Crystal & Method & E$_{c}$ − E$_{F}$ at the interface [eV] \\
\hline
interface between Be(0001) and KBr(110) & ML-r²SCAN+rVV10 with HSE06 band edges & 3.59 \\
interface between Pd(111) and SnO$_{2}$(101) & ML-r²SCAN+rVV10 with HSE06 band edges & 0.36 \\
interface between Y(0001) and tetragonal zirconia-structured ZrO$_{2}$(001) & ML-r²SCAN+rVV10 with HSE06 band edges & 0.85 \\
interface between CuAu(101) and Sr-terminated SrHfO$_{3}$(101) & ML-r²SCAN+rVV10 with HSE06 band edges & 2.98 \\
interface between Pb(111) and KBr(110) & ML-r²SCAN+rVV10 with HSE06 band edges & 2.38 \\
interface between Ga(010) and LaGaO$_{3}$(120) & ML-r²SCAN+rVV10 with HSE06 band edges & 2.10 \\
Sb(0001) on ScPO4(100) (zircon structure) & ML-r²SCAN+rVV10 with HSE06 band edges & 2.07 \\
interface between Pb(001) and bixbyite-structured In$_{2}$O$_{3}$(110) & ML-r²SCAN+rVV10 with HSE06 band edges & -0.19 \\
Be(0001) on BiOCl(001) (matlockite structure) & ML-r²SCAN+rVV10 with HSE06 band edges & 0.77 \\
Au(111) on ZnF2(100) (rutile structure) & ML-r²SCAN+rVV10 with HSE06 band edges & 1.29 \\
Ca(111) on LiF(001) (rock salt structure) & ML-r²SCAN+rVV10 with HSE06 band edges & 4.16 \\
interface between Nb(110) and LaPO$_{4}$(001) & ML-r²SCAN+rVV10 with HSE06 band edges & 2.55 \\
interface between Ga(010) and PbF$_{2}$(111) & ML-r²SCAN+rVV10 with HSE06 band edges & 2.12 \\
CuAu(101) on SrF2(110) (fluorite structure) & ML-r²SCAN+rVV10 with HSE06 band edges & 4.39 \\
Au(111) on YVO4(100) (zircon structure) & ML-r²SCAN+rVV10 with HSE06 band edges & 0.74 \\
interface between Tl(0001) and SrF$_{2}$(110) & ML-r²SCAN+rVV10 with HSE06 band edges & 3.55 \\
interface between Rh(111) and LaAlO$_{3}$(10$\bar{1}$4) & ML-r²SCAN+rVV10 with HSE06 band edges & 2.04 \\
interface between Tl(0001) and CaTiO$_{3}$(100) & ML-r²SCAN+rVV10 with HSE06 band edges & 0.19 \\
interface between Ir(001) and KCl(001) & ML-r²SCAN+rVV10 with HSE06 band edges & 3.19 \\
Mo(110) on Al-ended LiAlO2(101) (γ-LiAlO2 structure) & ML-r²SCAN+rVV10 with HSE06 band edges & 2.83 \\
Ta(110) on Bi2O3(−101) (bismite structure) & ML-r²SCAN+rVV10 with HSE06 band edges & 1.17 \\
interface between Rh(001) and GaPO$_{4}$(01$\bar{1}$2) & ML-r²SCAN+rVV10 with HSE06 band edges & 2.71 \\
Cu(001) on TiO2(100) (rutile structure) & ML-r²SCAN+rVV10 with HSE06 band edges & 0.28 \\
interface between Au(001) and BaO(001) & ML-r²SCAN+rVV10 with HSE06 band edges & 2.30 \\